ML-DFT-r2SCAN gives Mn3In2W3O18 (R32) a predicted electronic band gap of 2.4 eV.
ML-r²SCAN+rVV10 gives C10H12BN3O2 (Pc, monoclinic) a predicted electronic band gap of 3.1 eV.
ML-r²SCAN+rVV10 gives RhAgHgSn (F-43m) a predicted electronic band gap of 0.0 eV.
ML-DFT-r2SCAN gives Th5As4Te (C2/m, monoclinic) a predicted electronic band gap of 0.0 eV.